Machine-learning estimates, not calculations

| Crystal | Functional | Remark | Work of interfacial separation [J/m^2] |
|---|---|---|---|
| Pnma PdGe(111) on Fm-3m ThO2(111) | ML-predicted r²SCAN+rVV10 | this method failed a lab check: work of separation | 0.9 |